Estimates from a network trained on simulations (not simulated directly).

RaGa₂TiO₆ (space group C2/c)
functional: ML-DFT-r2SCAN
VB1–VB2 splitting: 0.04 eV

MgAl₄SiP₆ (space group C222), phosphorus vacancy defect (Vac(P)), in the growth that favours it most
functional: ML-r2SCAN+rVV10 with HSE06 band edges
remark: further charges may be stable
defect formation energy of the +1 charge state for E_F at the valence band edge: 1.5 eV

BaAg₂GeSe₄ (space group I4̄2m)
functional: ML-DFT-r2SCAN
predicted dE_g/d ln V: 1.3 eV

Sc₂Cr₇N₉ (space group R3̄)
functional: ML-DFT-HSE06
energetic preference for ferromagnetism over the lowest-lying alternative ordering: -186 meV per magnetic atom